Machine-learning estimates, not calculations

We ran ML-predicted r2SCAN+rVV10 on TaN(11-20) (P-6m2)/tetragonal HgCdTe2(100) [zincblende (110)] (remark: this method failed a lab check: work of separation) and found that its work of separation per unit area is 1.8 J/m².
We ran ML-predicted r2SCAN+rVV10 on Ir(001) bonded to wolframite-structured ZnWO4(010) (remark: this method failed a lab check: a work of adhesion's change between two substrates) and found that its interface separation energy is 1.1 J/m².
When tetragonal Ba2ZrO4(110)/rhombohedral RbErO2(0001) is calculated with ML-predicted r2SCAN+rVV10, the work of separation per unit area is 0.2 J/m².
When cubic Mo3Ga(110)/hexagonal Zn(0001) is calculated with ML-predicted r2SCAN+rVV10, the work of separation per unit area is 3.9 J/m².
We ran ML-predicted r2SCAN+rVV10 on orthorhombic PdGe(111)/CrB-type TaB(111) and found that its work of separation per unit area is 3.1 J/m².
We ran ML-predicted r2SCAN+rVV10 on CsCl-type PrHg(100)/monoclinic Ta2Te3(20-1) and found that its work of separation per unit area is 1.6 J/m².
We ran ML-predicted r2SCAN+rVV10 on Fm-3m TiN(100) on P4/nmm LaSF(001) (remark: this method failed a lab check: work of separation) and found that its work of separation per unit area is 0.9 J/m².
When P42/mnm FeF2(101) on Ibam SiSe2(100) is calculated with ML-predicted r2SCAN+rVV10, the work of separation per unit area is 0.2 J/m².